Surrogate-model predictions for possibly hypothetical materials:

[ML-r²SCAN] GaTa3N6 in P21/m, monoclinic, neutral nitrogen vacancy (VN), N-rich: energy of formation = 0.69 eV
[ML-r²SCAN+rVV10] Ti(0001)/Ti-terminated TiB2(0001) (aluminium diboride structure) (remark: this method failed a lab check): work of interfacial separation per unit area = 4.74 J/m2